Estimates, from a fitted model

For each compound: ML-estimated formation enthalpy [eV/atom]; ML-estimated melting temperature T_m [K]
Te0.31Se0.69, -0.03 618
TiCdN2 [P4/nmm], -0.83 1705
Mn$_7$In, -0.02 1391
FeAg$_2$GeS$_4$, -0.42 1101
POs, -0.40 1958
Ti$_3$Ni$_5$As$_4$O$_{21}$, -1.89 1567
Lu$_2$BeO$_4$, -3.60 2303
LuFe$_2$SbO$_6$, -2.20 1802
cubic PrHO [Fm$\bar{3}$m], -2.40 1909
Pd$_2$MnTi, -0.51 1616
ClNa$_3$, -0.94 653
SnHg$_3$I$_7$Cl, -0.45 502
Y$_5$Sc$_{24}$, -0.13 1634
Ba$_2$PtO$_4$, -2.14 1794
AgGdF$_4$, -3.27 1138
Li$_3$Sr$_2$TaN$_4$, -1.02 1574
Sc$_5$GeSe$_5$, -1.73 2006
Ag$_4$Eu$_5$, -0.30 890
BiTi$_4$S$_8$, -1.33 1463
CdC$_2$, 0.65 1077
ErFO, -4.23 2379
Dy$_4$TeS$_2$O$_7$, -2.92 1685
ZnSeN$_4$, 0.21 619
Nb2C, -0.60 2846
lutetium(III) bromide, -2.12 1227
NaSiNO, -1.97 1603
Ni$_6$Sb$_5$, -0.31 1319
Na$_2$H$_2$SO$_5$, -1.72 733
Si$_2$Se$_3$, -0.51 819
tetragonal Zr$_{0.8}$Sc$_{0.2}$O$_{1.9009}$ [P4$_2$/nmc], -3.78 2358
scandium triiodide, -1.40 1009
Eu1.98Sm0.02O3, -3.46 2450